Cu7Rh (Fm-3m, No. 225); ML-DFT (r2SCAN); fractional change in magnetic moment per fractional change in volume 3.7